Surrogate-model predictions

We ran estimated r2SCAN+rVV10 on an orthorhombic Ta₅B₆(010)/monoclinic NbTe₂(201̄) stack and found that its work of separation per unit area is 1.16 J m-2. We ran estimated r2SCAN+rVV10 on Pb(111) on PdSi(111) (remark: this method has passed no lab check, and failed one on pairs that react) and found that its interface separation energy is 1.38 J m-2. When a cubic TaN(100)/monoclinic TiO(201̄) stack is calculated with estimated r2SCAN+rVV10, the work of separation per unit area is 1.76 J m-2. We ran estimated r2SCAN+rVV10 on a monoclinic ScNbO₄(110)/cubic Sr₃BiN(110) stack and found that its work of separation per unit area is 1.26 J m-2. We ran estimated r2SCAN+rVV10 on Hf(0001) on corundum-type Al₂O₃(0001) (remark: this method failed a lab check: a work of adhesion's change between two substrates) and found that its interface separation energy is 1.85 J m-2. When a cubic MgCu₂(100)/SiO₂(001) [P4₁2₁2] stack is calculated with estimated r2SCAN+rVV10 (remark: this method failed a lab check: work of separation), the work of separation per unit area is 2.99 J m-2. We ran estimated r2SCAN+rVV10 on Cu(111) on NbC(110) (remark: this method has passed no lab check, and failed one on pairs that react) and found that its interface separation energy is 3.38 J m-2. We ran estimated r2SCAN+rVV10 on an orthorhombic AgCd₂GaS₄(100)/cubic BeS(110) stack and found that its work of separation per unit area is 0.35 J m-2.